Estimated by a model fitted to DFT

[ML-predicted r2SCAN+rVV10] cubic BaZrO₃(110)/cubic Ca₃SnO(110) interface: separation work = 0.84 J/m2
[ML-predicted r2SCAN+rVV10] hexagonal MoP(10-11)/orthorhombic Nb₂C(201) interface: separation work = 3.89 J/m2
[ML-predicted r2SCAN+rVV10] cubic Ir(111)/orthorhombic Mo₂C(010) interface: separation work = 5.4 J/m2
[ML-predicted r2SCAN+rVV10] orthorhombic SrNbO₃(100)/tetragonal K₂HgO₂(001) interface (remark: this method failed a lab check: work of separation): separation work = 0.63 J/m2
[ML-predicted r2SCAN+rVV10] Na(110) on MgSiN2(100) (β-NaFeO2 structure) (remark: this method failed its lab check): ideal work of separation (W_sep) = 1.06 J/m2
[ML-predicted r2SCAN+rVV10] orthorhombic WP₂(021)/rhombohedral NaN₃(01-12) interface (remark: this method failed a lab check: work of separation): separation work = 0.32 J/m2
[ML-predicted r2SCAN+rVV10] tetragonal PdHg(110)/tetragonal TaO₂(101) interface: separation work = 1.52 J/m2
[ML-predicted r2SCAN+rVV10] trigonal La₂O₂S(0001)/orthorhombic BaH₂(001) interface: separation work = 0.82 J/m2
[ML-predicted r2SCAN+rVV10] Fd-3m Bi2Ir2O7(110) on Pnma GeS(001) (remark: this method failed a lab check: work of separation): separation work = 1.09 J/m2
[ML-predicted r2SCAN+rVV10] Li-terminated LiAlO₂(101)/Ga(010) interface (remark: this method failed a lab check: a work of adhesion's change between two substrates): ideal work of separation (W_sep) = 0.64 J/m2
[ML-predicted r2SCAN+rVV10] I4/mmm In(001) on Pm-3m MgAu(110): separation work = 1.4 J/m2
[ML-predicted r2SCAN+rVV10] I4/m Ta4N5(100) on Pnma PdSi(111): separation work = 2.28 J/m2
[ML-predicted r2SCAN+rVV10] tetragonal FePt(001)/tetragonal CrO₂(100) interface: separation work = 2.73 J/m2
[ML-predicted r2SCAN+rVV10] Fm-3m Al(110) on I-42d MgSiAs2(101) (remark: this method failed a lab check: work of separation): separation work = 1.12 J/m2
[ML-predicted r2SCAN+rVV10] tetragonal Nb₃B₂(100)/orthorhombic NiSi(011) interface: separation work = 4.41 J/m2
[ML-predicted r2SCAN+rVV10] cubic Rh₂P(100)/cubic Pd(110) interface: separation work = 3.71 J/m2
[ML-predicted r2SCAN+rVV10] hexagonal Ru(10-10)/monoclinic Co₂Al₉(101) interface: separation work = 4.42 J/m2
[ML-predicted r2SCAN+rVV10] Cmcm YSi(010) on P63/mmc Hf2S(0001): separation work = 2.42 J/m2
[ML-predicted r2SCAN+rVV10] orthorhombic PdGe(111)/tetragonal Sn(101) interface: separation work = 1.88 J/m2
[ML-predicted r2SCAN+rVV10] cubic SmRh(110)/hexagonal BaAgP(0001) interface (remark: this method failed a lab check: work of separation): separation work = 1.04 J/m2
[ML-predicted r2SCAN+rVV10] P63/mcm Sc5Si3(10-10) on Pbcn CaNb2O6(100) (remark: this method failed a lab check: work of separation): separation work = 1.64 J/m2
[ML-predicted r2SCAN+rVV10] orthorhombic PrScO₃(001)/tetragonal SnO₂(100) interface: separation work = 2.22 J/m2
[ML-predicted r2SCAN+rVV10] R32 Ni3S2(10-11) on C2/m Sr2Ru3O10(10-1): separation work = 1.48 J/m2
[ML-predicted r2SCAN+rVV10] tetragonal Cu₂CdSnS₄(001)/tetragonal SrMoO₄(001) interface: separation work = 0.51 J/m2
[ML-predicted r2SCAN+rVV10] P-3m1 PtSe2(0001) on Pm-3m YPd3(111): separation work = 1.55 J/m2
[ML-predicted r2SCAN+rVV10] monoclinic Co₂Al₉(001)/tetragonal NdSF(001) interface (remark: this method failed a lab check: work of separation): separation work = 1.3 J/m2
[ML-predicted r2SCAN+rVV10] hexagonal NbB₂(10-11)/tetragonal TiAl(110) interface: separation work = 3.39 J/m2
[ML-predicted r2SCAN+rVV10] Al(001) on SrO-ended SrTiO3(001) (cubic perovskite structure) (remark: this method failed a lab check: a work of adhesion's change between two substrates): ideal work of separation (W_sep) = 0.91 J/m2
[ML-predicted r2SCAN+rVV10] monoclinic Pd₅B₂(100)/hexagonal MoS₂(0001) interface (remark: this method failed a lab check: work of separation): separation work = 1.28 J/m2
[ML-predicted r2SCAN+rVV10] trigonal CaZn₂P₂(0001)/trigonal SrMg₂N₂(10-11) interface: separation work = 1.1 J/m2
[ML-predicted r2SCAN+rVV10] tetragonal AgAuF₄(100)/cubic KMgH₃(100) interface: separation work = 0.93 J/m2
[ML-predicted r2SCAN+rVV10] cubic KMgH₃(100)/cubic CaO(100) interface: separation work = 0.26 J/m2